Machine-learning estimates, not calculations

1. Ba(110) on KTaO3(110) (cubic perovskite structure): ML-r²SCAN+rVV10 (remark: this method failed a lab check: a work of adhesion's change between two substrates) work of separation 1.25 J/m²
2. Pm$\bar{3}$n Nb$_3$Sn(110) covered by Pm$\bar{3}$m AuZn(110): ML-r²SCAN+rVV10 work of separation 3.9 J/m²
3. Pnma Ni$_2$Si(001) covered by Fm$\bar{3}$m CoSi$_2$(111): ML-r²SCAN+rVV10 work of separation 3.18 J/m²
4. P2$_1$/c MoO$_2$(10$\bar{1}$) covered by I4/mcm Co$_2$B(211): ML-r²SCAN+rVV10 work of separation 1.8 J/m²
5. P6$_3$/mmc Ho(0001) covered by Fm$\bar{3}$m NbC(100): ML-r²SCAN+rVV10 work of separation 2.95 J/m²
6. P4/mmm TiAlN$_2$(001) [rock salt (100)] covered by R32 Ni$_3$Se$_2$(01$\bar{1}$2): ML-r²SCAN+rVV10 work of separation 1.18 J/m²
7. P3$_1$21 GaPO$_4$(0001) covered by P$\bar{3}$m1 SrMg$_2$Sb$_2$(10$\bar{1}$1): ML-r²SCAN+rVV10 work of separation 1.84 J/m²
8. Pm$\bar{3}$m Ti$_3$InN(111) covered by Pm$\bar{3}$m HoHg(110): ML-r²SCAN+rVV10 work of separation 2.75 J/m²
9. F$\bar{4}$3m InAs(110) covered by R$\bar{3}$m Bi$_3$Se$_4$(0001): ML-r²SCAN+rVV10 (remark: this method failed a lab check: work of separation) work of separation 0.23 J/m²
10. Cmcm LaRh(010) covered by I4/mmm Pt$_2$Si(101): ML-r²SCAN+rVV10 work of separation 2.52 J/m²
11. I4/mmm Rb$_2$CaH$_4$(001) covered by I$\bar{4}$ BAsO$_4$(100): ML-r²SCAN+rVV10 work of separation 0.34 J/m²
12. P4/mcc TaTe$_4$(110) covered by Cmcm NbB(010): ML-r²SCAN+rVV10 work of separation 2.43 J/m²
13. Pm$\bar{3}$m ScF$_3$(110) covered by I$\bar{4}$2d ZnSnAs$_2$(110): ML-r²SCAN+rVV10 work of separation 0.75 J/m²
14. P$\bar{4}$m2 AlInAs$_2$(001) [zincblende (100)] covered by P$\bar{1}$ Nb$_2$Se$_9$(001): ML-r²SCAN+rVV10 work of separation 0.55 J/m²
15. Ibam Ti$_6$Ge$_5$(011) covered by Cmcm FeAl$_6$(001): ML-r²SCAN+rVV10 work of separation 3.1 J/m²
16. I4/mcm Hf$_2$Si(101) covered by Pm$\bar{3}$m YMg(100): ML-r²SCAN+rVV10 work of separation 2.47 J/m²
17. Pnma SrY$_2$O$_4$(001) covered by Fm$\bar{3}$m Cu(100): ML-r²SCAN+rVV10 (remark: this method failed a lab check: work of separation) work of separation 1.26 J/m²
18. Pnma CaSnO$_3$(010) covered by P6$_3$/mmc Ti(10$\bar{1}$0): ML-r²SCAN+rVV10 (remark: this method failed a lab check: work of separation) work of separation 4.51 J/m²
19. I$\bar{4}$2d AgInS$_2$(110) covered by F$\bar{4}$3m BeTe(110): ML-r²SCAN+rVV10 work of separation 1.27 J/m²
20. Fd$\bar{3}$m Si(100) covered by Fm$\bar{3}$m Co$_2$MnSi(110): ML-r²SCAN+rVV10 (remark: this method failed a lab check: work of separation) work of separation 3.29 J/m²
21. F-43m NiMnSb(100) on Fm-3m HoTe(100): ML-r²SCAN+rVV10 work of separation 2.14 J/m²
22. P4/nmm NdOCl(001) covered by F$\bar{4}$3m BeTe(100): ML-r²SCAN+rVV10 work of separation 0.6 J/m²
23. P4$_2$/nmc HfO$_2$(100) covered by R$\bar{3}$m Bi$_2$Se$_3$(0001): ML-r²SCAN+rVV10 work of separation 0.49 J/m²
24. I4$_1$md NbAs(001) covered by Fd$\bar{3}$m LiGa(100): ML-r²SCAN+rVV10 work of separation 2.76 J/m²
25. R$\bar{3}$m CsICl$_2$(01$\bar{1}$2) covered by R$\bar{3}$m Ti$_5$Al$_2$C$_3$(0001): ML-r²SCAN+rVV10 (remark: this method failed a lab check: work of separation) work of separation 3.17 J/m²
26. I4/mcm Ir3Si(001) on Pnma TiSi(110): ML-r²SCAN+rVV10 work of separation 4.74 J/m²
27. Fd-3m Ge(111) on Fm-3m Na2O(110): ML-r²SCAN+rVV10 work of separation 1.17 J/m²
28. R$\bar{3}$m Sb$_2$Te$_3$(0001) covered by Fm$\bar{3}$m Ag(111): ML-r²SCAN+rVV10 (remark: this method failed a lab check: work of separation) work of separation 0.82 J/m²
29. Tl(0001) bonded to PdSi(011): ML-r²SCAN+rVV10 (remark: this method has passed no lab check, and failed one on pairs that react) work of separation 1.4 J/m²
30. Fd$\bar{3}$m YRh$_2$(100) covered by P4/mmm BaNb$_4$O$_6$(001): ML-r²SCAN+rVV10 work of separation 2.13 J/m²
31. Fm-3m YB12(100) on Pm-3m TiTc(111): ML-r²SCAN+rVV10 work of separation 5.09 J/m²
32. P6$_3$/mcm Zr$_5$Si$_3$(10$\bar{1}$1) covered by Pm$\bar{3}$m AuZn(111): ML-r²SCAN+rVV10 work of separation 3.22 J/m²